Values estimated by a neural network for known or invented materials:

[ML-r2SCAN+rVV10 with HSE06 band edges] Pnma BaSi2O5(100) on P3221 SiO2(10-10): VBO (BaSi2O5 relative to SiO2) = 0.26 eV
[ML-r2SCAN on a learned potential's paths] AlAs (space group F-43m, no. 216), Al(i) diffusion, ion charge: 3, path: the easiest: migration barrier = 1.19 eV